Estimates, from a fitted model

ML-estimated elastic constant C12 [GPa]
AlMg₃ (Pm-3m): 28
Cd₂Si: 42
Fe₂.₉₂₅Ca₀.₀₇₄₅Cu₀.₀₀₆₅Mg₀.₀₆₉Al₁.₉Si₃O₁₂: 110
Ti₃Ge: 80
RbHg₃Cl₇: 13
Nb₀.₇₅Cr₂.₂₅: 160
Na2.6Li0.4N: 25
Rb₂SeBr₆: 12
Sb₃Cl₈: 7.2
Mn0.19Fe0.81: 110
TiB₁.₅₇₆Sb₀.₃₉₄: 90
Cs₃N: 7.1
RbFe₃F₁₀: 33
CoIr₂: 210
Ge₂SiMo₅: 170
Tl₂AgBiBr₆: 19
SrF₄ (I-43m): 31
Hf0.2Ti0.8B1.97: 58
Ti₀.₈V₀.₂: 90
CaCu₂Sb₃: 47
PbMg₀.₆₄Nb₀.₃₆O₃: 78
BiSb: 25
In2CaSO6: 50
SnMn (Fm-3m): 34